Crystal & Symmetry & Theory & ε_2 at 0.75 eV excluding the intraband (Drude) term \\
\hline
Cd7SiAl4 & P-1, #2 & ML-DFT-r2SCAN & 89 \\
Zr29ZnPt21Rh9 & P-43n & ML-DFT-r2SCAN & 59 \\
ordered CuRhGe0.5Si0.5 & P4mm, #99 & ML-DFT-r2SCAN & 20.7 \\
La3Au4Ba4 & Immm & ML-DFT-r2SCAN & 40.5 \\
MgTi3Se6 & P-3m1, #164 & ML-r2SCAN+rVV10 & 9.2 \\
Pt8Zn2In & C2/m & ML-DFT-r2SCAN & 67 \\
Ba2Au3SnGe4 & P63mc & ML-DFT-r2SCAN & 46.1 \\
EuNi2As2 & I4/mmm, #139 & ML-DFT-r2SCAN & 42.2 \\
Ti3Ga2NiIr9 & C2/c, #15 & ML-DFT-r2SCAN & 50.7 \\
Nb12WC13 & R-3 & ML-DFT-r2SCAN & 45.9 \\
ThTc2Si2 & I4/mmm & ML-DFT-r2SCAN & 38.4 \\
Ca2PrSc8Ag4Pt3 & R-3m & ML-DFT-r2SCAN & 48.5 \\